Neural-network predictions for real and hypothetical materials (not simulated directly):

amorphous In2O3-MgO-WO3 (26.2 mol% MgO and 20 mol% WO3, balance In2O3) / ML-r2SCAN+rVV10 (remark: a learned potential made the glass) / formation energy -2.03 eV/atom
GeMg2N4W in Pmn21, no. 31 / ML-DFT (r2SCAN) (remark: without LO-TO splitting) / highest zone-center phonon 882 cm-1
TlSrVS4 in P21/m, (001) surface, from the bulk band edges / ML-hybrid DFT (HSE06) / ionization potential 5.90 eV
O6ScW3 in P63/mcm, no. 193 / ML-r2SCANh / formation energy -2.18 eV/atom
Li2BeSiO4 in P21/c / ML-DFT (r2SCAN) / formation energy -2.82 eV/atom
Ni5ScPo2 in I4/mmm / ML-r2SCAN+rVV10 / shear modulus 29.1 GPa
Bi3O6Y in R3m, no. 160 / ML-HSE06+D3 / predicted band gap 2.66 eV
amorphous SiO2/HfO2 with an oxide layer of 75% Sn and 25% W / ML-DFT (r2SCAN) (remark: a learned potential made the glass; this method failed a lab check; the HfO2 is largely crystalline) / threshold shift -0.129 V
Cl5K2Mn in Cm, no. 8 / ML-hybrid DFT (HSE06) / predicted band gap 2.39 eV
Ta3Ru on amorphous HfO2 with 7 O/nm² between them / ML-DFT (r2SCAN) (remark: a learned potential made the glass) / unrelaxed work of separation 3.19 J/m²
Cu3InO3 in Pnna, no. 52, Zr substituting for Cu / ML-hybrid DFT (HSE06) (remark: further charges may be stable) / transition level above valence band (+1/0) 1.42 eV
HfAl3 on diamond(001) / ML-DFT (r2SCAN) / interface energy 3.70 J/m²